Learned estimates of DFT results for possibly hypothetical materials (not first-principles results)

At the ML-HSE06+SOC level, In0.1875Ga0.8125As/InP on GaAs(001) (remark: this method failed a lab check) shows a conduction-band offset (second layer minus the first layer) of 0.05 eV.
At the ML-HSE06+SOC level, the interface of In$_{0.375}$Al$_{0.625}$As$_{0.75}$P$_{0.25}$ with Ga$_{0.5625}$In$_{0.4375}$As, coherently strained to (110)-oriented In$_{0.375}$Al$_{0.625}$As (remark: this method failed a lab check) shows a conduction-band offset (second layer minus the first layer) of -0.72 eV.
According to ML-HSE06+SOC, the interface of ZnO with In$_{0.0625}$Al$_{0.8125}$Ga$_{0.125}$N, coherently strained to (0001)-oriented GaN (remark: this method failed a lab check) has a conduction-band offset (second layer minus the first layer) of 1.18 eV.
At the ML-HSE06+SOC level, the interface of AlAs with Ga$_{0.6875}$In$_{0.3125}$P, coherently strained to (001)-oriented AlAs$_{0.5}$P$_{0.5}$ (remark: this method failed a lab check) shows a conduction-band offset (second layer minus the first layer) of 0.32 eV.
At the ML-HSE06+SOC level, the interface of Al$_{0.625}$Ga$_{0.375}$As$_{0.0625}$Sb$_{0.9375}$ with Al$_{0.5}$Ga$_{0.5}$As$_{0.4375}$Sb$_{0.5625}$, coherently strained to (110)-oriented GaP$_{0.25}$Sb$_{0.75}$ (remark: this method failed a lab check) shows a conduction-band offset (second layer minus the first layer) of 0.03 eV.
At the ML-HSE06+SOC level, GaAs0.25Sb0.75/In0.625Al0.1875Ga0.1875As0.75Sb0.25 on InP(001) (remark: this method failed a lab check) shows a conduction-band offset (second layer minus the first layer) of -0.43 eV.
At the ML-HSE06+SOC level, InAs0.8125P0.1875/Al0.0625Ga0.9375As0.6875P0.3125 on InP(001) (remark: this method failed a lab check) shows a conduction-band offset (second layer minus the first layer) of 0.47 eV.
At the ML-HSE06+SOC level, the interface of CdS with In$_{0.375}$Al$_{0.25}$Ga$_{0.375}$As, coherently strained to (001)-oriented In$_{0.125}$Al$_{0.875}$As (remark: this method failed a lab check) shows a conduction-band offset (second layer minus the first layer) of 0.46 eV.
According to ML-HSE06+SOC, the interface of In$_{0.125}$Ga$_{0.875}$As$_{0.25}$Sb$_{0.75}$ with Ga$_{0.6875}$In$_{0.3125}$As, coherently strained to (001)-oriented InP (remark: this method failed a lab check) has a conduction-band offset (second layer minus the first layer) of -0.52 eV.
At the ML-HSE06+SOC level, the interface of Cd$_{0.25}$Zn$_{0.75}$Te with In$_{0.25}$Al$_{0.375}$Ga$_{0.375}$Sb, coherently strained to (001)-oriented In$_{0.25}$Al$_{0.75}$Sb (remark: this method failed a lab check) shows a conduction-band offset (second layer minus the first layer) of -0.23 eV.
According to ML-HSE06+SOC, Zn0.1875Cd0.8125Se0.5625Te0.4375/In0.25Al0.75Sb on In0.125Al0.875Sb(110) (remark: this method failed a lab check) has a conduction-band offset (second layer minus the first layer) of 1.00 eV.
At the ML-HSE06+SOC level, the interface of In$_{0.3125}$Ga$_{0.6875}$As$_{0.5625}$Sb$_{0.4375}$ with Al$_{0.625}$Ga$_{0.375}$As$_{0.8125}$Sb$_{0.1875}$, coherently strained to (001)-oriented In$_{0.25}$Al$_{0.75}$As (remark: this method failed a lab check) shows a conduction-band offset (second layer minus the first layer) of 0.50 eV.